{"compound": "hexagonal LiO (10-10) contacted by rhombohedral Zr3O (0001)", "method": "ML-r2SCAN+rVV10 with HSE06 band edges", "remark": "this method failed a lab check", "E_c − E_F at the interface [eV]": 1.9}
{"compound": "tetragonal Pr2O2Te (102) contacted by pyrite-type PdAs2 (100)", "method": "ML-r2SCAN+rVV10 with HSE06 band edges", "remark": "this method failed a lab check; 4f levels left out", "E_c − E_F at the interface [eV]": 1.9}
{"compound": "hexagonal AlN (10-10) contacted by NaCl-type TbTe (100)", "method": "ML-r2SCAN+rVV10 with HSE06 band edges", "remark": "this method failed a lab check; 4f levels left out", "E_c − E_F at the interface [eV]": 2.2}
{"compound": "rhombohedral MgPSe3 (0001) contacted by bcc Mo (110)", "method": "ML-r2SCAN+rVV10 with HSE06 band edges", "remark": "this method failed a lab check", "E_c − E_F at the interface [eV]": 1.8}